monoclinic CsGeSbTe₃ (P2₁/m) by ML-HSE06 with spin-orbit coupling -> estimated VBM–CBM gap 0.76 eV
amorphous Ti-B-Si (33 at.% B and 15 at.% Si, balance Ti) by ML-r²SCAN (remark: a learned potential made the glass) -> formation energy per atom -0.50 eV atom⁻¹
amorphous Nb69Ti31 oxide by ML-r²SCAN (remark: a learned potential made the glass) -> total dielectric constant (electronic + ionic) 26.6
amorphous Al77Sn15Ti8 oxide by ML-r2SCAN+rVV10 (remark: a learned potential made the glass) -> formation energy per atom -2.96 eV atom⁻¹
GaAs₀.₈₇₅P₀.₁₂₅–GaAs heterointerface on Ge(110) by ML-HSE06 + spin-orbit coupling (remark: this method failed a lab check) -> CBO (second layer relative to the first layer) -0.04 eV
NbSi₂(0001)/NaF(100) junction by ML-r2SCAN+rVV10 (remark: this method failed a lab check) -> work of separation 0.51 J m-2
film of Sc₃RuC₄ on AlN(0001̄) by ML-r2SCAN with HSE06 band edges (remark: this method failed a lab check) -> Φ_Bn 1.62 eV
RaV2F6 (P-31m) by ML-r2SCAN+U -> ΔH_f -3.36 eV atom⁻¹
La₀.₅Bi₀.₅Al₀.₇₅In₀.₂₅O₃–KTaO₃ heterointerface on SrTiO₃(001) by an ML model of a dielectric-dependent hybrid + spin-orbit coupling (remark: this method failed a lab check) -> VBO (first layer relative to the second layer) 0.63 eV
LaScO₃–BaZr₀.₇₅Sn₀.₂₅O₃ heterointerface on BaZrO₃(001) by an ML model of a dielectric-dependent hybrid + spin-orbit coupling (remark: this method failed a lab check) -> CBO (second layer relative to the first layer) -0.70 eV
tetragonal Ga₆In₃N₂ (001) surface (I4/mmm) by ML-r²SCAN -> E_vac − E_F 4.01 eV
orthorhombic YCaAlSe₄ (Imma), H_Se center by ML-HSE06 (remark: further charges may be stable) -> (+/0) charge transition level above the VBM 1.23 eV
amorphous As-S-Se (39 at.% S and 14 at.% Se, balance As) by an ML model of a learned potential -> dens. 3.45 g/cm³
monoclinic Ag₂MnF₅ (C2/c) by ML-r2SCAN+U (remark: without LO-TO splitting) -> ω_max(Γ) 563 cm^-1
Si₀.₅₆₂₅Ge₀.₄₃₇₅–Si₀.₅Ge₀.₅ heterointerface on Si₀.₂₅Ge₀.₇₅(001) by ML-HSE06 + spin-orbit coupling (remark: this method failed a lab check) -> VBO (first layer relative to the second layer) -0.03 eV
hexagonal N₃Mg₃NiCo₂ (P6̄2m) by ML-r²SCAN -> estimated VBM–CBM gap 0.00 eV
cubic Ag₂AuGe (110) surface (F4̄3m) by ML-r²SCAN -> E_vac − E_F 4.59 eV
cubic AuCd₃ (Pm3̄m) by ML-r²SCAN -> estimated VBM–CBM gap 0.00 eV
LaCuOS(001)/NaCl(100) junction by ML-r2SCAN+rVV10 with HSE06 band edges -> VBO (film relative to the substrate) 3.61 eV
amorphous magnesium zinc tin germanium oxide (Mg₀.₄₃Zn₀.₂₉Sn₀.₁₅Ge₀.₁₃O₁.₂₈) by ML-r²SCAN (remark: a learned potential made the glass) -> total dielectric constant (electronic + ionic) 11.7
triclinic C₁₂H₂₀AuF₆N₄Sb (P1̄) by ML-r2SCAN+rVV10 (remark: without LO-TO splitting) -> ω_max(Γ) 3350 cm^-1
amorphous ITO (Sn:In = 66:34) by ML-r2SCAN with HSE06's shift (remark: a learned potential made the glass; this method failed a lab check) -> estimated Tauc gap energy E_T 2.11 eV
amorphous Si54Ca20Mg16B10 oxynitride with 55% N by ML-r2SCAN with HSE06's shift (remark: a learned potential made the glass; this method failed a lab check) -> estimated Tauc gap energy E_T 4.86 eV
TlAg2GaF8 (P2/m) by ML-r²SCAN -> m_h* 10.1 m_e
tetragonal HfOS (P4/nmm), Br_S center by ML-r2SCAN with HSE06 band edges (remark: further charges may be stable) -> (+/0) charge transition level above the VBM 2.00 eV
Si₀.₀₆₂₅Ge₀.₉₃₇₅–In₀.₁₂₅Al₀.₈₇₅As heterointerface on GaAs(001) by ML-HSE06 + spin-orbit coupling (remark: this method failed a lab check) -> CBO (second layer relative to the first layer) 0.06 eV
NiSi₂(111)–1L ZrNCl interface by ML-r2SCAN+rVV10 -> work of adhesion W_adh for rigid separation 0.27 J m-2
Na(110) on top of AlN(112̄0) (wurtzite structure) by ML-r2SCAN+rVV10 (remark: this method failed a lab check) -> work of separation 0.71 J m-2
A15 W, Pd at infinite dilution by ML-r²SCAN -> heat of solution with respect to the pure elemental solute 0.66 eV
amorphous Si64Al24Ba9B3 oxide by ML-r2SCAN+rVV10 (remark: a learned potential made the glass) -> dens. 2.68 g/cm³
monoclinic Tl₂Mn₂VSe₄ (C2/m) by ML-r²SCAN -> electron band mass 1.02 m_e
rhombohedral Au₃Sn₄ (0001) surface (R3̄m) by ML-RPBE -> RPBE E_ad(CO) 0.03 eV